Machine-learning estimates, not calculations

{"formula": "monoclinic ZrO2", "sg": "P21/c", "case": "N_O substitutional defect directly beside an interstitial O atom", "xc": "ML-estimated HSE06", "charge-conserving binding energy for N_O(-1) + O_i(-2) → N_O–O_i(-3) [eV]": -0.28}
{"formula": "hexagonal La2O3", "case": "F_O-Sn_La pair", "xc": "ML-HSE06", "defect-pair binding energy for F_O(-1) + Sn_La(-3) → F_O–Sn_La(-4) [eV]": 0.85}
{"formula": "beta-Si3N4", "case": "nearest-neighbour pair of Al substituting for Si and Zr occupying one Si site", "xc": "ML-predicted HSE06", "defect-pair binding energy for Al_Si(-1) + Zr_Si(-1) → Al_Si–Zr_Si(-2) [eV]": -0.58}
{"formula": "HfO2", "sg": "Pca21", "case": "Mg on the Hf sublattice adjacent to K at a site normally held by Hf", "xc": "estimated HSE06", "binding energy (positive if they attract) (K_Hf(-3) + Mg_Hf(-2) → K_Hf–Mg_Hf(-5)) [eV]": -0.65}
{"formula": "diamond cubic Si", "sg": "Fd-3m", "case": "As on Si's site next to interstitial Fe", "xc": "estimated HSE06", "complex binding energy for total charge +1 [eV]": -0.01}
{"formula": "2H-MoS2", "sg": "P63/mmc", "case": "La_Mo substitutional defect adjacent to Re occupying one Mo site", "xc": "estimated HSE06", "stabilization energy of the pair in La_Mo(-1) + Re_Mo(+1) → La_Mo–Re_Mo(0) [eV]": 0.53}
{"formula": "C-type Y2O3", "case": "Ca_Y substitutional defect paired with B on the Y sublattice at nearest-neighbour distance", "xc": "ML-predicted HSE06", "binding energy (positive if they attract) (B_Y(-2) + Ca_Y(-1) → B_Y–Ca_Y(-3)) [eV]": -0.28}
{"formula": "SiGe, ordered as zinc blende (the real alloy is random)", "case": "In-on-Ge substitution paired with the V_Ge defect at nearest-neighbour distance", "xc": "ML-estimated HSE06", "binding energy of the complex formed via In_Ge(-1) + v_Ge(-2) → In_Ge–v_Ge(-3) [eV]": 0.12}
{"formula": "4H-SiC", "case": "Ge_Si-Cr_i pair", "xc": "ML-predicted HSE06", "reaction energy gain for Ge_Si(0) + Cr_i(-1) → Ge_Si–Cr_i(-1) [eV]": -0.02}
{"formula": "α-Al2O3", "sg": "R-3c", "case": "phosphorus substituting for oxygen next to a V_O vacancy", "xc": "ML-predicted HSE06", "defect-pair binding energy for P_O(0) + v_O(+2) → P_O–v_O(+2) [eV]": 1.32}
{"formula": "anatase TiO2", "case": "Mg on Ti's site next to Na on Ti's site", "xc": "surrogate HSE06", "fixed-charge binding energy for Mg_Ti(-2) + Na_Ti(-1) → Mg_Ti–Na_Ti(-3) [eV]": 0.2}
{"formula": "bulk 2H-WSe2", "case": "nearest-neighbour pair of an interstitial Cl atom and Al substituting for W", "xc": "surrogate HSE06", "stabilization energy of the pair in Al_W(-3) + Cl_i(+1) → Al_W–Cl_i(-2) [eV]": 1.88}
{"formula": "α-quartz SiO2", "sg": "P3221", "case": "scandium atom occupying a silicon site beside lithium substituting for silicon", "xc": "ML-HSE06", "binding energy of the complex formed via Li_Si(-2) + Sc_Si(-1) → Li_Si–Sc_Si(-3) [eV]": -0.87}
{"formula": "wurtzite GaN", "case": "Nb on Ga's site next to Te on N's site", "xc": "ML-predicted HSE06", "binding energy (positive if they attract) (Nb_Ga(+1) + Te_N(+1) → Nb_Ga–Te_N(+2)) [eV]": -0.15}
{"formula": "germanium", "case": "1NN complex of the Mn interstitial with B occupying one Ge site", "xc": "estimated HSE06", "pair binding energy at total charge 0 [eV]": 0.49}
{"formula": "cubic BN", "case": "single Ni interstitial with substitutional As on the B site as its nearest neighbour", "xc": "ML-HSE06", "binding energy when E_F lies at the conduction band's bottom [eV]": 2.21}